{"compound": "Ge(001) contacted by VPt₂", "method": "ML-r²SCAN with HSE06 band edges", "remark": "this method failed a lab check", "electron Schottky barrier [eV]": 0.66}
{"compound": "AlGaN₂(101̄0) contacted by ErGa₃", "method": "ML-r²SCAN with HSE06 band edges", "remark": "this method failed a lab check; 4f levels left out", "electron Schottky barrier [eV]": 1.64}
{"compound": "GaSb(001) contacted by ZrNi₃", "method": "ML-r²SCAN with HSE06 band edges", "remark": "this method failed a lab check", "electron Schottky barrier [eV]": 0.32}
{"compound": "Hf3Si2 on AlN(000-1)", "method": "ML-r²SCAN with HSE06 band edges", "remark": "this method failed a lab check", "electron Schottky barrier [eV]": 2.38}
{"compound": "F-terminated diamond(111) contacted by AuCu₃", "method": "ML-r²SCAN with HSE06 band edges", "remark": "this method failed a lab check", "electron Schottky barrier [eV]": 0.93}
{"compound": "AlGaN₂(0001) contacted by ZrSi₂", "method": "ML-r²SCAN with HSE06 band edges", "remark": "this method failed a lab check", "electron Schottky barrier [eV]": 1.11}
{"compound": "ZnS(001) contacted by Nb₃Ga", "method": "ML-r²SCAN with HSE06 band edges", "remark": "this method failed a lab check", "electron Schottky barrier [eV]": 1.22}
{"compound": "TiIr3 on GaAs(110)", "method": "ML-r²SCAN with HSE06 band edges", "remark": "this method failed a lab check", "electron Schottky barrier [eV]": 0.53}
{"compound": "CdZnTe₂(001) contacted by TiNi₂Ga", "method": "ML-r²SCAN with HSE06 band edges", "remark": "this method failed a lab check", "electron Schottky barrier [eV]": 0.63}
{"compound": "Ge(111) contacted by Ta₂Co", "method": "ML-r²SCAN with HSE06 band edges", "remark": "this method failed a lab check", "electron Schottky barrier [eV]": 0.59}
{"compound": "6H-SiC(0001) contacted by Sc₅Si₃", "method": "ML-r²SCAN with HSE06 band edges", "remark": "this method failed a lab check", "electron Schottky barrier [eV]": 0.87}
{"compound": "GaN(101̄0) contacted by SrSi", "method": "ML-r²SCAN with HSE06 band edges", "remark": "this method failed a lab check", "electron Schottky barrier [eV]": 0.81}
{"compound": "V3Ge on Si(110), with segregated Te", "method": "ML-r²SCAN with HSE06 band edges", "remark": "this method failed a lab check", "electron Schottky barrier [eV]": 0.24}
{"compound": "AlGaAs₂(110) contacted by Y", "method": "ML-r²SCAN with HSE06 band edges", "remark": "this method failed a lab check", "electron Schottky barrier [eV]": 0.67}
{"compound": "Si(110) contacted by Sc₃In", "method": "ML-r²SCAN with HSE06 band edges", "remark": "this method failed a lab check", "electron Schottky barrier [eV]": 0.28}
{"compound": "Er5Si3 on O-terminated diamond(110)", "method": "ML-r²SCAN with HSE06 band edges", "remark": "this method failed a lab check; 4f levels left out", "electron Schottky barrier [eV]": 3.09}